A fitted model's guesses for known or invented materials

With ML-HSE, we obtain for Ba6CaHf2S6O5 in P2/c a predicted bandgap of 3.2 eV.